1. amorphous Si66Li34 oxynitride with 62% N: ML-r2SCAN+rVV10 (remark: a learned potential made the glass) energy of formation ΔEf -1.73 eV/atom
2. amorphous bismuth-silicon alloy (73 at.% Bi and 27 at.% Si): ML-r2SCAN+rVV10 (remark: a learned potential made the glass) energy of formation ΔEf 0.13 eV/atom